Estimated by a model fitted to DFT

Compound, System, Theory, Remark, Transition level above valence band (0/-1) [eV]
monoclinic HfO2, complex of Lu substituting for Hf and a Mg_Hf substitution, ML-HSE06, shallow levels aren't counted, 0.94